Estimated by a model fitted to DFT

| formula | space group | case | theory | result |
|---|---|---|---|---|
| HfSiO4 | I41/amd | complex of a single Al atom replacing Si and the Ge_Hf substitutional defect at nearest-neighbour separation | ML-HSE06 | binding energy (attraction positive) for Al_Si(0) + Ge_Hf(0) → Al_Si–Ge_Hf(0) 0.59 eV |
| 2H-AlN | - | Li on Al's site next to Se on N's site | ML-estimated HSE06 | pair binding energy for a Fermi level at mid-gap 2.01 eV |